Output of a DFT surrogate for real and hypothetical materials (not first-principles results).

- Mn2Cr3Ge (P63/mmc): ML-r2SCAN formation energy 0.0 eV/atom
- SrBiS₂F (P4/nmm), (107) surface: ML-r²SCAN+rVV10 ionization energy 4.9 eV
- amorphous (SnO₂)₀.₅₇(GeO₂)₀.₄₃: ML-r²SCAN+rVV10 (remark: a learned potential made the glass) Young's modulus 95 GPa
- Ni₃V₂O₈ (P4₃32): ML-r²SCAN+U bulk modulus 136 GPa
- NiAl(110)–SnO monolayer interface: ML-r²SCAN+rVV10 with HSE06 band edges (remark: this method failed a lab check) electron barrier 1.4 eV
- amorphous (Ta₂O₅)₀.₅₃₈(La₂O₃)₀.₁₇₁(GeO₂)₀.₂₉₁: ML-r²SCAN+rVV10 (remark: a learned potential made the glass) Young's modulus 83 GPa
- Ag3SbSe2S2 (C2), W on Sb's site: ML-r²SCAN+rVV10 with HSE06 band edges (remark: further charges may be stable) transition level above valence band (+1/0) 1.0 eV
- CsSbTeO₆ (P312): ML-r2SCAN hole mass 8 m_e
- Gd₂HfN₃ (P3̄m1): ML-r2SCAN shear modulus 143 GPa
- Y2VMoO6 (R3): ML-r²SCAN+U bulk modulus 167 GPa
- Bi(SO₄)F (C2/m): ML-r2SCAN electronic permittivity 3.1
- K₀.₅Na₀.₅Ta₀.₅Nb₀.₅O₃–LaScO₃ heterointerface (substrate: NdScO₃(001)): an ML model of a dielectric-dependent hybrid+SOC (remark: this method failed a lab check) electron barrier from the first layer into the second 2.8 eV